According to ML-r2SCAN meta-GGA, Be3Al2NiO8 (P-31m) has a bulk modulus K of 233 GPa.